ML-DFT (r2SCAN) predicts that BiAu8O4(AsO4)7 (space group C2) has a CBM effective mass of 5.5 m₀. ML-DFT (r2SCAN) gives CsAs3O8 (space group P21/m) a CBM effective mass of 0.52 m₀. ML-HSE06 with spin-orbit coupling where it matters, over all directions predicts that TiZn4Sn2GeN8 (space group R3m) has a CBM effective mass of 0.226 m₀. ML-DFT (r2SCAN) gives Cs2H2SiP4O14 (space group P-1) a CBM effective mass of 0.51 m₀.